Values estimated by a neural network for materials that may not exist (not calculations).

We ran ML-r2SCAN+rVV10 on a neutral Se-site vacancy in BeCrCu2Se6 in No. 65 (Se-rich limit) and found that its formation energy is 1.1 eV.

When a neutral Sb vacancy in Ba2Sn8Sb in Pm (Sb-rich) is calculated with ML-r2SCAN, the formation energy is 0.9 eV.

We ran ML-r2SCAN+rVV10 on a neutral U-site vacancy in Li4US4 in No. 12 (U-rich limit) and found that its formation energy is 6.3 eV.

We ran ML-r2SCAN on a neutral Ir vacancy in Sc3AlTeIr in C2/m (Ir-rich) and found that its formation energy is 3.2 eV.

We ran ML-r2SCAN on a neutral O-site vacancy in NiTa2O6 in No. 60 (O-rich limit) and found that its formation energy is 5.9 eV.

We ran ML-r2SCAN on a neutral Co-site vacancy in YCoRh in No. 62 (Co-rich limit) and found that its formation energy is 0.9 eV.

When a neutral In-site vacancy in Sr3In2P4 in No. 15 (In-rich limit) is calculated with ML-r2SCAN+rVV10, the formation energy is 3.2 eV.

We ran ML-r2SCAN on a neutral Sc-site vacancy in spinel ZnSc2O4 (Sc-rich limit) and found that its formation energy is 13.6 eV.

We ran ML-r2SCAN on a neutral Ga vacancy in MgGa2O4 in Fd-3m (Ga-rich) and found that its formation energy is 10.1 eV.

We ran ML-r2SCAN on a neutral As-site vacancy in SnAs in No. 225 (As-rich limit) and found that its formation energy is 0.9 eV.

When a neutral O-site vacancy in MnVPClO8 in No. 156 (O-rich limit) is calculated with ML-r2SCAN, the formation energy is 0.7 eV.

We ran ML-r2SCAN on a neutral W-site vacancy in W2GaC in No. 194 (W-rich limit) and found that its formation energy is 0.1 eV.

When a neutral O vacancy in Sn2O3 in R-3 (O-rich) is calculated with ML-r2SCAN, the formation energy is 4.3 eV.

We ran ML-r2SCAN+rVV10 on a neutral Cl-site vacancy in Hg3UTe2Cl6 in No. 14 (Cl-rich limit) and found that its formation energy is 2.7 eV.

When a neutral Te-site vacancy in H2CrGeTe4 in No. 82 (Te-rich limit) is calculated with ML-r2SCAN, the formation energy is 1.1 eV.

When a neutral O-site vacancy in K9Sc5NaO21 in No. 12 (O-rich limit) is calculated with ML-r2SCAN+U, the formation energy is -0.3 eV.

When a neutral Pd-site vacancy in Ba5PdO in No. 15 (Pd-rich limit) is calculated with ML-r2SCAN, the formation energy is 1.4 eV.

When a neutral S vacancy in Ac4ScS3 in Cmmm (S-rich) is calculated with ML-r2SCAN+rVV10, the formation energy is 5.2 eV.

When a neutral Zr-site vacancy in Zr4GaSi7Ru4 in No. 129 (Zr-rich limit) is calculated with ML-r2SCAN, the formation energy is 3.5 eV.

When a neutral Hf vacancy in Hf5PdSb2 in I4/mcm (Hf-rich) is calculated with ML-LDA, the formation energy is 1.4 eV.

We ran ML-r2SCAN on a neutral Rh-site vacancy in Sc4Rh3Te in No. 194 (Rh-rich limit) and found that its formation energy is 1.7 eV.

When a neutral Sc vacancy in ScNi2Ge3 in I4/mmm (Sc-rich) is calculated with ML-r2SCAN, the formation energy is 3.6 eV.

We ran ML-r2SCAN on a neutral N-site vacancy in Ca3WS4N6 in No. 2 (N-rich limit) and found that its formation energy is 1.8 eV.

When a neutral O vacancy in K2Sn(AsO4)2 in P-3 (O-rich) is calculated with ML-r2SCAN, the formation energy is 2.3 eV.